Estimates, from a fitted model

# ML-estimated φ [electron-volts]; ML-estimated thermal conductivity [W/(cm K)]
La0.56Sr0.44B6: 2.6 0.441
TiCu₃: 4.6 0.285
ZrB₆: 5.2 0.472
Br6Cl3NOSn: 5.5 0.0066
MnAg₂O₃: 5.6 0.0209
KTm0.62Sb0.38Te2: 4.2 0.0066
tetragonal InAg₂BS₄ (I4̄): 5.3 0.0063